Machine-learning estimates for materials that may not exist (not first-principles results).

ML-r²SCAN+rVV10 run on amorphous Se0.46As0.41Ge0.13 (remark: a learned potential made the glass) finished: modulus of elasticity = 18.1 GPa